| Compound | Space group | Theory | Result |
|---|---|---|---|
| RhNiLuB2C | I-4 | ML-r2SCAN | Poisson's ratio 0.322 |
| PbMoLi2O4 | I-42m | ML-r2SCAN shifted to the HSE06 gap | energy at which direct absorption first reaches 1 per micrometre 1.99 eV |
| Rh5Ga5Zn4Mg6 | P4/mmm | ML-r2SCAN | elastic stiffness constant C44 53.7 GPa |
| NiIn3Ba2 | Pmm2 | ML-r2SCAN | ρ_calc 5.86 g/cm^3 |